# Predictions of a model fitted to DFT for materials that may not exist (not simulated directly)

ML PdS2 supported on CuZn(110) by ML-r2SCAN+rVV10 with HSE06 band edges (remark: this method failed a lab check) -> n-type Schottky barrier 0.60 eV
Ta6V9Sb5 (space group P1, No. 1), (-2 2 1) facet by ML-r2SCAN meta-GGA -> vacuum work function 4.06 eV
Ba2Ge2TeSe3 (space group R-3m, No. 166), (01-12) facet by ML-r2SCAN meta-GGA -> ionization potential (IP) 4.17 eV
PbP2S6 (space group Fdd2, No. 43) by ML-r2SCAN+rVV10 -> ΔHf -0.35 eV per atom
Ca2RuO3 (space group Immm, No. 71) by ML-PBEsol + spin-orbit coupling -> resistivity ρ at 300 K 25.2 micro-ohm cm
largely disordered Mg3Ba in contact with a-Al2O3, with 7 O/nm² at the interface by ML-r2SCAN meta-GGA (remark: a learned potential made the glass; this method failed a lab check) -> EWF 3.06 eV
La2MgSnTe6 (space group Fmmm, No. 69) by ML-r2SCAN+rVV10 -> predicted bandgap energy 0.00 eV
Hf (space group P63/mmc), dilute V solute by ML-r2SCAN meta-GGA -> enthalpy of solution from the pure element 0.61 eV
largely disordered PbW in contact with a-HfO2, with 4.5 O/nm² at the interface by ML-r2SCAN meta-GGA (remark: a learned potential made the glass; this method failed a lab check) -> EWF 4.42 eV
LaPd3/ZnSe(001) contact by ML-r2SCAN meta-GGA -> interfacial energy -0.32 J/m2
BaWMoO7 (space group P21/c), temperature: 300 by ML-r2SCAN meta-GGA -> isotope-pure κph at T = 300 K, averaged over directions (BTE, r2SCAN) 0.83 W m-1 K-1
La in Ti at 450 K by ML-r2SCAN meta-GGA -> ΔG_seg (bulk → GB) -0.47 eV
Mn21Ge4RuO40 (space group Pbca) by ML-r2SCAN+U -> shear modulus 65 GPa
Ag2In2Se3S (space group C2), Ag vacancy by ML-r2SCAN with HSE06 band edges (remark: further charges may be stable) -> acceptor level (0/−1) above Ev 0.03 eV
In3Ga3As2P4 (space group I-42d, No. 122), vacancy on the In sublattice by ML-HSE06 hybrid DFT (remark: further charges may be stable) -> donor level (+1/0) above Ev 0.82 eV
La4Rh3/AlN(0001) contact by ML-r2SCAN with HSE06 band edges (remark: this method failed a lab check) -> n-type Schottky barrier 2.40 eV
Mg2Zn17 (space group R-3m, No. 166), (20-25) facet by an ML model of the study of adsorption in HSE06 (starting from r2SCAN's structures) -> hybrid-DFT (HSE06) adsorption energy for *O -0.57 eV
SrHf2Re6 (space group I41/amd, No. 141), (1 0 3) facet by ML-r2SCAN meta-GGA -> vacuum work function 3.52 eV
Ca2Co7ZnP3 (space group I-4m2, No. 119), (0 0 1) facet by ML-r2SCAN meta-GGA -> surface formation energy 1.14 J/m2
CuPb2 (space group I4/mcm, No. 140), (1 1 0) facet by ML-RPBE -> RPBE adsorption energy of C 4.01 eV
GaAl2Sb3 (space group P3m1, No. 156) by ML-DD-r2SCANH with spin-orbit coupling -> predicted bandgap energy 1.11 eV
Ti with Cr in solid solution (750 K) by ML-r2SCAN meta-GGA -> ΔG_seg (bulk → GB) -0.19 eV
amorphous Be0.6Ba0.4O1 on 4H-SiC by ML-r2SCAN with hybrid band edges (remark: a learned potential made the glass; this method failed a lab check) -> conduction-band offset ΔEc (barrier for electrons) 0.59 eV
NiZr in contact with a-Al2O3 by ML-r2SCAN meta-GGA (remark: a learned potential made the glass; this method failed a lab check) -> EWF 3.72 eV
Cs3Na6Sb2AsS12 (space group P-1) by ML-r2SCAN meta-GGA -> isotope-pure κph at T = 300 K, averaged over directions (BTE, r2SCAN) 0.40 W m-1 K-1
Ti7NbN8 (space group Fm-3m, No. 225), (1 0 0) facet by ML-r2SCAN meta-GGA -> surface formation energy 1.48 J/m2
C10H10Na2O8Se2 (space group P-3) by ML-r2SCAN+rVV10 -> electron band mass 3.5 m₀
Y4In3Si (space group Pmm2, No. 25) by ML-r2SCAN meta-GGA -> shear modulus 39.3 GPa
SrMoWCN2 (space group Pmmm) by ML-r2SCAN meta-GGA -> incompressibility 224 GPa
cubic GaSb(110) grown on cubic BN(111)B by ML-r2SCAN+rVV10 (remark: this method failed a lab check) -> work of separation (WoS) 1.09 J/m2
Fe(110)/CoSi2(111) (fluorite type) stack by ML-r2SCAN+rVV10 (remark: this method failed a lab check) -> interfacial cleavage energy 4.17 J/m2
BaCa2Pu3Au9 (space group P4/mnc, No. 128), (1 0 0) facet by ML-r2SCAN meta-GGA -> vacuum work function 3.38 eV